Calculated results with some random noise added

| Formula | Case | Method | Remark | (+/3+) level relative to the valence band maximum [eV] |
|---|---|---|---|---|
| monoclinic HfO₂ | sulfur atom occupying an oxygen lattice site complexed with a nitrogen atom occupying an oxygen lattice site (S_O–N_O) | approximate hybrid DFT (HSE06) | the host may rearrange around N_O–S_O(+3); a level of N_O–S_O may be missing | 1.71 |